Machine-learning estimates (not calculations).

crystal & symmetry & method & remark & result \\
\hline
Al$_{0.57}$Hf$_{0.29}$Ba$_{0.14}$O$_{1.287}$N$_{0.192}$ glass & - & ML-r²SCAN+rVV10 & a learned potential made the glass & ΔE$_{form}$ -3.11 eV per atom \\
Zr$_2$Co$_3$H$_8$Rh & #82 & ML-DFT-r2SCAN & - & resistivity ρ at 300 K 60 μΩ cm \\
As$_{43}$Te$_{57}$ glass & - & ML-r²SCAN+rVV10 & a learned potential made the glass & ΔE$_{form}$ 0.13 eV per atom \\
Ga$_{44}$Ge$_3$As$_{47}$S$_6$ glass & - & an ML model of a learned potential & - & density ρ 4.70 g cm⁻³ \\